β-In0.5Ga1.5O3/β-AlIn0.25Ga0.75O3 on β-Ga2O3(001); an ML model of a dielectric-dependent hybrid + SOC (remark: this method failed a lab check); conduction band offset of β-AlIn0.25Ga0.75O3 with respect to β-In0.5Ga1.5O3: 0.87 eV
junction between BaxCa1−xHfO3 (x = 0.5) and CaSnO3 on a (001) BiScO3 substrate; an ML model of a dielectric-dependent hybrid + SOC (remark: this method failed a lab check); valence band offset of Ba0.5Ca0.5HfO3 with respect to CaSnO3: 0.22 eV
VRh5Ge [P4/mmm, no. 123], (1 1 2) surface; ML-DFT-r2SCAN; work function φ: 4.93 eV
F-43m BeSe(110) on Pnma TiSi(001), fit 4; ML-r2SCAN+rVV10 (remark: this method failed a lab check); work of interfacial separation: 0.95 J/m²